Neural-network predictions (not calculations)

Crystal & Symmetry & Method & Mass density [g/cm³] \\
\hline
Sc$_{3}$IrO$_{6}$ & R$\bar{3}$ & ML-r2SCAN meta-GGA & 5.97 \\
Sc$_{2}$Au$_{4}$Zn$_{5}$ & Fmmm & ML-r2SCAN meta-GGA & 10.5 \\
ScCoSi$_{3}$ & I$\bar{4}$2m & ML-r2SCAN meta-GGA & 4.24 \\
BaRaBe4Se6 & I-42d & ML-r2SCAN+rVV10 & 5.31 \\
BaScFe$_{2}$Zn & I$\bar{4}$m2 & ML-r2SCAN meta-GGA & 5.44 \\
AgAu$_{7}$ & Fm$\bar{3}$m & ML-r2SCAN meta-GGA & 17.8 \\
Sc$_{3}$Ga$_{3}$SiGe$_{2}$Pt$_{3}$ & P1 & ML-r2SCAN meta-GGA & 8.86 \\
ZnAg4Sn2HgTe8 & I-4 & ML-r2SCAN+rVV10 & 6.25 \\